Surrogate-model predictions

Crystal, Space group, System, Method, Result
alpha-Al2O3, R-3c, complex of B replacing an Al atom and an Y atom occupying an Al site, ML-predicted HSE06, binding energy for B_Al(-2) + Y_Al(0) → B_Al–Y_Al(-2) 0.97 eV
c-BAs, -, Sb_B-V_As complex, ML-estimated HSE06, binding energy (positive if they attract) (Sb_B(+1) + v_As(0) → Sb_B–v_As(+1)) 3.56 eV
wurtzite AlN, -, Li on Al's site next to Nb on Al's site, ML-predicted HSE06, binding energy associated with Li_Al(-2) + Nb_Al(+1) → Li_Al–Nb_Al(-1) 1.39 eV
2H-WSe2, P63/mmc, As_Se substitution next to titanium at a tungsten site, ML-estimated HSE06, binding energy for E_F pinned at mid-gap -0.44 eV